## Ag2Ga2TeSe3 (space group C2), Mg on Ga's site
ML-HSE results
remark: further charges may be stable
transition level above valence band (0/-1): 0.0 eV

## In3SrTi2 (space group Ibam)
ML-r²SCAN results
remark: without LO-TO splitting
highest zone-center phonon: 235 cm-1

## CuAl3 (space group Pnma), (010) surface
ML-RPBE results
adsorption energy of H by RPBE: -0.1 eV

## Ti6Ge2C (space group P-3m1, #164)
ML-r²SCAN results
bulk modulus: 141 GPa

## Re3Fe (space group Pm-3m, #221), iron–rhenium anti-site defect pair, charge: 0
ML-r²SCAN results
energy to exchange two nearby atoms: 0.0 eV

## Sr(001) deposited on ZrO2-terminated BaZrO3(001) (cubic perovskite structure)
ML-r2SCAN+rVV10 results
remark: this method failed a lab check
work of separation: 1.2 J/m²

## AlGaSb (68.75% Al)/AlGaSb (6.25% Al) heterostructure on a (001) GaAs substrate
ML-HSE06 + spin-orbit coupling results
remark: this method failed a lab check
hole barrier from the first layer into the second: -0.3 eV

## GeTe2 (space group P-3m1, #164), (10-10) surface plane
ML-vdW-DF-cx results
work function: 4.9 eV

## FrHg2Te4 (space group P-3m1, #164)
ML-r2SCAN+rVV10 results
formation energy: -0.3 eV/atom

## melt-quenched amorphous Ge26As21Te53 (at.%)
ML-r²SCAN results
remark: a learned potential made the glass
static dielectric constant: 23

## Na2TcF6 (space group P-3m1, #164)
ML-r2SCAN and HSE06 results
electronic permittivity: 2.2

## Pb(100) (Fm-3m) on KNbO3(100) (Amm2)
ML-r2SCAN+rVV10 with HSE06 band edges results
remark: this method failed a lab check
electron barrier: 0.2 eV

## R-3c NdAlO3(11-20) on F-43m BeS(110)
ML-r2SCAN+rVV10 with HSE06 band edges results
remark: 4f levels left out
valence offset (film less substrate): -2.3 eV

## Ge3TiO8 (space group P3221), at 300 K
ML-r²SCAN results
isotopically pure lattice thermal conductivity: 4 W/(m K)

## Y3ScSi2C (space group Immm)
ML-r²SCAN results
plasma frequency: 1.1 eV

## Cs6KNaBr8 (space group P2_1, #4)
ML-r2SCAN+rVV10 results
hole mass: 7 m_e